Surrogate-model predictions

## monoclinic hafnium dioxide, rhenium-vacancy pair (ReHf–VHf)
ML-hybrid DFT (HSE06) results
binding energy of the complex for EF = Ev + Eg/2 (energy released on pairing): 2.25 eV